Machine-learned estimates follow: all values approximate what the named method would give, and none is a calculation or measurement. Some random noise has been added.

[ML-estimated HSE] The binding energy (positive if they attract) (between neutral defects) for the H$_{\mathrm{N}}$–P$_{\mathrm{N}}$ pair in alpha-gallium(III) nitride is 0.6 eV.
If ML-estimated HSE is used for the vacancy-Li pair (V_O–Li_La) in A-lanthanum oxide, the resulting binding energy E_b (positive means attraction) for neutral pair from neutral constituents is 5.3 eV.
Based on ML-estimated r²SCAN, the dopant segregation energy (best interface site relative to the semiconductor interior, negative if the interface is preferred) for the ScGa$_3$/Si (110) heterointerface hosting C occupying one Si site (remark: an idealized interface) is estimated at -0.9 eV.
System: the In2Sb2V cluster in diamond-cubic Ge (Fd-3m); functional: ML-estimated HSE; full dissociation energy (cost of separating the cluster into a vacancy and individual dopants, all neutral): 4.82 eV.
Going by ML-estimated HSE, the binding energy (positive if they attract) (between neutral defects) for the gold–hydrogen complex (Au_Al–H_i) in rhombohedral lanthanum aluminium oxide should be 5.3 eV.
Question: For a vacancy decorated with one As and two Ga on adjacent substitutional sites in diamond-cubic Ge (#227) (remark: all defects neutral), what is the total binding energy in ML-estimated HSE? Answer: 2.6 eV.
The dopant segregation energy obtained with ML-estimated r²SCAN for a single Sc interstitial at the Si (110) face beneath a layer of Ca$_5$Ge$_3$ (remark: an idealized interface) is -1.5 eV.
The predicted relaxed work of adhesion for the interface between Au (111) and SrF$_2$ (111) containing 2.0e14 Cl atoms per square centimetre (remark: not checked against measurements), using ML-estimated r²SCAN, is 0.0 J/m2.
For a system consisting of Ir$_2$Si (Co2Si type) on Si (110) with one Mo atom in an interstitial position at the interface (remark: an idealized interface), the ML-estimated r²SCAN interface segregation energy is about -2.4 eV.
Method: ML-estimated HSE; property: stepwise interstitial binding energy; structure: Ta at an interstitial site bound to a vacant site bordered by three S in substitutional positions in Si-I (remark: all defects neutral); value: 2.0 eV.
Turning to interstitial Ag next to interstitial Co in monoclinic ZrO2 (P21/c), the ML-estimated HSE binding energy of the complex for neutral pair from neutral constituents (energy released on pairing) amounts to 0.13 eV.
Going by ML-estimated r²SCAN, the relaxed interfacial work of separation for Ag (001) on HfC (001) with a sheet density of 1.4e15 S atoms per cm² trapped beneath the film (remark: not checked against measurements) should be 0.8 J/m2.
The ML-estimated HSE E$_{bind}$ for neutral defects (positive if bound) for a complex of Cu at the Ge position and an interstitial Cu atom in zincblende Si$_{0.5}$Ge$_{0.5}$ (F-43m, cubic, an ordered alloy) is about 1.3 eV.
The ML-estimated HSE binding energy (isolated defects minus complex) for neutral pair from neutral constituents for a Fᵢ-Ba_Si pair in diamond cubic silicon (#227) is 2.2 eV.
At the ML-estimated HSE level, the complex binding energy (energy released on pairing) for neutral pair from neutral constituents for the H-Pd pair (H_S–Pd_i) in molybdenite (MoS2) (P63/mmc) is 1.56 eV.
The value we adopt for the ML-estimated r²SCAN energy of segregation (dopant at the optimal interface site minus dopant in the semiconductor) of As on the Ge sublattice at the interface between Zr$_2$Si and Ge (100) (remark: an idealized interface) is -1.8 eV.
The value we adopt for the ML-estimated r²SCAN best-site segregation energy (interface minus semiconductor interior) of one Pt atom in an interstitial position at the plane of contact between Mo$_3$Ge (A15) and Si (100) (remark: an idealized interface) is -3.63 eV.
The ML-estimated HSE result for the binding energy E_b (energy cost of separating the pair) for neutral defects of the complex formed by hafnium substituting for silicon and palladium substituting for germanium in zinc-blende SiGe (alloy in an ordered configuration) is about 1.1 eV.
